Calculated results with some random noise added

When a complex of F substituting for O and a missing O atom in m-HfO2 is calculated with approximate HSE06, the complex binding energy, F_O(+1) + v_O(+2) → F_O–v_O(+3) is -0.29 eV.